Estimates, from a fitted model

Each compound, then its ML-estimated melting point [K]
Mn₂Sb₅Sr₂Yb 1300
Fe₀.₈₅Co₀.₁₅ 1700
AlCs₃Sb₂ 910
CaO₈Re₂ (space group P3̄m1) 940
AuCl₇Sn₂ 430
AgLa₃ 990
B₁₁Fe₈ 1800
NbC₀.₃₇₆B₀.₅₆₄ 2900
Cl₆Na₃Sc 840
AgScSe2 1400
Tc2In (space group I4/mmm) 1800
Be₁₇Mg₁₂O₂₉ 2300
CuNa 600
Sn₃Sr₈ 1400
HfBr₃ (hafnium(III) bromide) 870
ZrCl₀.₄₃₀₅Br₂.₄₃₉₅ 850
CaCd₂I₆ 780
Ce₂Rb 740
B₁₄GeMg₂Ni 2000
HfSi3 1700
SmEr3AlGe2Ru2 1600
BiSb (bismuth antimonide) 690
C₅Co₆ 1400
AlLu 1500